# Surrogate-model predictions for real and hypothetical materials

## amorphous Si0.63Mg0.25Sr0.12O1.63
ML-r2SCAN with HSE06's shift results
remark: a learned potential made the glass; this method failed a lab check
predicted band gap energy by the Tauc method: 6.28 eV

## HfMo3O6 (space group P63/mcm), (10-11) surface
ML-r2SCAN results
surface energy per unit area: 1.53 J/m^2